Surrogate-model predictions for possibly hypothetical materials (not calculations).

With ML-RPBE, we obtain for the (103) surface plane of FeCo$_2$C$_3$ [I-4m2] an adsorption energy of H by RPBE of -0.33 eV. Calculations on the (101) surface plane of Hg$_2$Pt$_3$Pd$_2$ [I4mm] with ML-RPBE yield an adsorption energy of OOH by RPBE of 3.99 eV. With ML-RPBE, we obtain for the (111) surface plane of RuCoO$_2$ [P4/mmm] an adsorption energy of Cl by RPBE of -0.74 eV. With an ML model of the study of adsorption in HSE06+D4 (starting from r2SCAN's structures), we obtain for the (100) surface plane of Co$_2$ZnMn [P4/mmm] an adsorption energy of CO by HSE06+D4 of -2.40 eV.